Estimated by a model fitted to DFT

estimated HSE06 gives the N_C-Cu_i pair in 4H-SiC (P63mc) (remark: shallow levels aren't counted) a thermodynamic charge transition level (+2/0) from the valence band of 1.9 eV.

surrogate HSE06 predicts that Mn on Hf's site next to W on Hf's site in o-HfO2 (Pca21) (remark: shallow levels aren't counted) has a thermodynamic charge transition level (+4/+3) from the valence band of 0.35 eV.